Estimates, from a fitted model

# ML-estimated band-gap energy [eV]; ML-estimated Young's modulus [GPa]; ML-estimated heat of formation [eV/atom]; ML-estimated Debye temperature θ_D [K]
F15Fe3Rb6S3Y2: 2.57 54 -2.88 281
Rb2PdBr4: 1.78 16.0 -1.41 131
hexagonal Nd0.95Pr0.05H3O3 (space group P6_3/m): 5.41 69 -2.09 371
BiSr3Ge6IO16: 3.79 89 -2.20 350
In0.9Ga0.1P: 1.48 88 -0.36 312
Zn3Ta2MgSe9: 1.50 53 -0.89 211
TbKSe2: 3.02 60 -2.00 236
Ag0.8Co1.2SnHgS4: 1.36 51 -0.39 208
YRb2NaI6: 3.70 15.9 -1.66 119
Cd3Na2S4: 2.71 43.3 -0.93 231
WNiS4: 0.82 86 -0.56 272
K6NiSe2O10: 3.42 43.5 -1.60 299
Sr3P2S8: 3.49 48.7 -1.45 275
Cd5Tl6Si3Se14: 1.88 33.3 -0.56 151
SiNF: 6.93 145 -2.20 644
DyS4Br3: 2.30 19.6 -0.95 153